Estimates from a network trained on simulations.

With ML-r2SCAN meta-GGA, we obtain for monoclinic YCd3GaAs8 (Pm, monoclinic) a total infrared absorption intensity of 1807 km/mol. With ML-r2SCAN meta-GGA, we obtain for tetragonal In5C2SeS2 (I-4, tetragonal) a total infrared absorption intensity of 4855 km/mol.